Machine-learning estimates for possibly hypothetical materials (not first-principles results)

At the ML-r2SCAN+rVV10 level, the orthorhombic PbCl2(100)/cubic PbS(100) interface (remark: this method failed a lab check) shows a work of separation W_sep of 0.3 J m-2.
According to ML-DFT-r2SCAN, Fr2YAgF6 (Fm-3m) has a m_h* of 4 mₑ.